Output of a DFT surrogate for real and hypothetical materials

ML-r2SCAN gives Hf5Nb10Ge9 [C2] an orientation-averaged linear expansion coefficient α(300 K) of 7 ppm/°C.